| formula | space group | theory | long-wavelength birefringence |
|---|---|---|---|
| BaSrMnS3 | Cmcm | ML-r2SCAN+rVV10 shifted to the HSE06 gap | 0.047 |
| sodium zinc arsenide NaZnAs | Pnma | ML-r2SCAN+rVV10 shifted to the HSE06 gap | 0.28 |
| Ca₄PBr₅ | P2₁/m | ML-r2SCAN+rVV10 shifted to the HSE06 gap | 0.032 |
| Rb₂SiOSe₂ | C2/m | ML-r2SCAN+rVV10 shifted to the HSE06 gap | 0.186 |
| As₂H₂₁C₃₀BrN₄ | P1̄ | ML-r2SCAN+rVV10 shifted to the HSE06 gap | 0.248 |
| Ba₂Pb₂AsCu₃O₈ | P222₁ | ML-r2SCAN shifted to the HSE06 gap | 0.109 |
| antimony trisulfide | C2/m | ML-r2SCAN+rVV10 shifted to the HSE06 gap | 0.48 |
| In₂NiAs₂S₆ | P2₁/c | ML-r2SCAN+rVV10 shifted to the HSE06 gap | 0.257 |